Surrogate-model predictions

{"compound": "Ru(0001) deposited on Ta2O5(111)", "method": "estimated r2SCAN+rVV10", "remark": "this method failed a lab check: a work of adhesion's change between two substrates", "work of separation [J/m²]": 1.54}
{"compound": "Ta2Ni(110) on a Sb(0001) substrate", "method": "estimated r2SCAN+rVV10", "work of separation [J/m²]": 3.12}
{"compound": "Pnma HfSi(110) on Pm-3m TlCl(110)", "method": "estimated r2SCAN+rVV10", "remark": "this method failed a lab check: work of separation", "work of separation [J/m²]": 1.18}
{"compound": "Ti2AlN(0001) on a Cu3Al(100) substrate", "method": "estimated r2SCAN+rVV10", "work of separation [J/m²]": 4.29}
{"compound": "Sr(111) deposited on IrSi(011)", "method": "estimated r2SCAN+rVV10", "remark": "this method has passed no lab check, and failed one on pairs that react", "work of separation [J/m²]": 2.42}
{"compound": "CaTiO3(001) on an Ag2BaSnSe4(001) substrate", "method": "estimated r2SCAN+rVV10", "work of separation [J/m²]": 0.41}
{"compound": "La(001) deposited on TaSi2(0001)", "method": "estimated r2SCAN+rVV10", "remark": "this method has passed no lab check, and failed one on pairs that react", "work of separation [J/m²]": 2.82}
{"compound": "Fm-3m NbC(100) on R-3m KLaO2(0001)", "method": "estimated r2SCAN+rVV10", "remark": "this method failed a lab check: work of separation", "work of separation [J/m²]": 0.33}
{"compound": "Ta6S(001) on a CuPN2(110) substrate", "method": "estimated r2SCAN+rVV10", "remark": "this method failed a lab check: work of separation", "work of separation [J/m²]": 4.32}
{"compound": "FeNi3(111) on a BaSe3(100) substrate", "method": "estimated r2SCAN+rVV10", "remark": "this method failed a lab check: work of separation", "work of separation [J/m²]": 2.32}
{"compound": "I4/m Zr5Te4(110) on P-421m BaTe3(001)", "method": "estimated r2SCAN+rVV10", "remark": "this method failed a lab check: work of separation", "work of separation [J/m²]": 0.78}
{"compound": "P42/mnm MoO2(101) on I4/mcm Ta5Si3(101)", "method": "estimated r2SCAN+rVV10", "work of separation [J/m²]": 3.54}
{"compound": "YGe(001) on a MgI2(0001) substrate", "method": "estimated r2SCAN+rVV10", "remark": "this method failed a lab check: work of separation", "work of separation [J/m²]": 0.32}
{"compound": "P6/mmm CoSn(20-21) on Fm-3m Ir(110)", "method": "estimated r2SCAN+rVV10", "work of separation [J/m²]": 3.93}
{"compound": "MoSi2(001) on a ScNi2(111) substrate", "method": "estimated r2SCAN+rVV10", "work of separation [J/m²]": 4.37}
{"compound": "Fm-3m RbH(100) on I4mm Pb2ZrTiO6(110) [perovskite (100)]", "method": "estimated r2SCAN+rVV10", "work of separation [J/m²]": 1.67}